N7Pd3Zn / ML-estimated lattice part of the thermal conductivity / 14 W m⁻¹ K⁻¹
Likewise, Ba0.9Sc0.1Cu2Si possesses an ML-estimated lattice thermal conductivity of 0.0300 W/(m K).